| Crystal | Space group | Functional | Result |
|---|---|---|---|
| interface between Pt₃Sn(111) and LiYF₄(112) (scheelite type) | - | ML-r2SCAN+rVV10 with HSE06 band edges | electron barrier 4.7 eV |
| AlB₁₅Sb₈P₈(111̄) slab | C2, #5 | ML-r2SCAN | surface energy 1.3 J/m2 |